Surrogate-model predictions

crystal	method	remark	result
PtGe(001)/TlBiS<sub>2</sub>(01-12)	surrogate r2SCAN+rVV10	this method failed a lab check: work of separation	separation work 0.94 J m⁻²
Li<sub>3</sub>PO<sub>4</sub>(101)/MgGeAs<sub>2</sub>(100)	surrogate r2SCAN+rVV10	-	separation work 0.78 J m⁻²
P63/mmc Ti2GaN(0001) on P63mc InN(10-10)	surrogate r2SCAN+rVV10	this method failed a lab check: work of separation	separation work 4.28 J m⁻²
NbIr(110)/Cu(110)	surrogate r2SCAN+rVV10	-	separation work 3.63 J m⁻²
CoGe<sub>2</sub>(201)/Rb<sub>2</sub>Se(110)	surrogate r2SCAN+rVV10	this method failed a lab check: work of separation	separation work 0.61 J m⁻²
Au(110)/Sr(0001)	surrogate r2SCAN+rVV10	-	separation work 2.63 J m⁻²
TiSe(10-10)/Re(10-10)	surrogate r2SCAN+rVV10	-	separation work 3.12 J m⁻²
SrGd<sub>2</sub>O<sub>4</sub>(001)/Y<sub>2</sub>Ti<sub>2</sub>O<sub>7</sub>(110)	surrogate r2SCAN+rVV10	-	separation work 1.41 J m⁻²
ZrN(100)/P(010)	surrogate r2SCAN+rVV10	this method failed a lab check: work of separation	separation work 1.07 J m⁻²
rhombohedral CuAlO<sub>2</sub>(01-12)/cubic PbTiO<sub>3</sub>(100)	surrogate r2SCAN+rVV10	-	separation work 1.05 J m⁻²
R-3c CaCO3(0001) on Fm-3m CaF2(111)	surrogate r2SCAN+rVV10	-	separation work 0.74 J m⁻²
Ca<sub>2</sub>Ta<sub>2</sub>O<sub>7</sub>(100)/Bi<sub>2</sub>TeO<sub>6</sub>(010)	surrogate r2SCAN+rVV10	-	separation work 1.89 J m⁻²
P6/mmm TiB2(10-12) on R-3m Sb(0001)	surrogate r2SCAN+rVV10	-	separation work 1.86 J m⁻²
Cmcm LaRh(010) on P4/nmm Ta2Se(001)	surrogate r2SCAN+rVV10	-	separation work 0.96 J m⁻²
MnAs(10-10)/PtGe<sub>2</sub>(110)	surrogate r2SCAN+rVV10	-	separation work 1.3 J m⁻²
Hf<sub>3</sub>Si<sub>2</sub>(110)/GeSb<sub>2</sub>Te<sub>4</sub>(0001)	surrogate r2SCAN+rVV10	this method failed a lab check: work of separation	separation work 2.47 J m⁻²
Cmcm BaPd(010) on Fd-3m LiGa(111)	surrogate r2SCAN+rVV10	-	separation work 0.89 J m⁻²
Ca(111)/NbSi<sub>2</sub>(10-11)	surrogate r2SCAN+rVV10	-	separation work 2.24 J m⁻²
LaRh<sub>2</sub>(111)/CoGa(111)	surrogate r2SCAN+rVV10	-	separation work 3.12 J m⁻²
scheelite-structured CaWO<sub>4</sub>(001)/Al(001) interface	surrogate r2SCAN+rVV10	this method failed a lab check: a work of adhesion's change between two substrates	ideal work of separation (W<sub>sep</sub>) 0.55 J m⁻²
Ba<sub>2</sub>Bi<sub>2</sub>O<sub>5</sub>(10-1)/cubic GeTe(111)	surrogate r2SCAN+rVV10	-	separation work 0.88 J m⁻²
Fd-3m PrMg2(110) on Pnma LaYO3(100)	surrogate r2SCAN+rVV10	this method failed a lab check: work of separation	separation work 1.59 J m⁻²
orthorhombic perovskite-structured LaGaO<sub>3</sub>(100)/Rh(111) interface	surrogate r2SCAN+rVV10	this method failed a lab check: a work of adhesion's change between two substrates	ideal work of separation (W<sub>sep</sub>) 1.61 J m⁻²
HoHg(111)/MgAg(110)	surrogate r2SCAN+rVV10	-	separation work 1.89 J m⁻²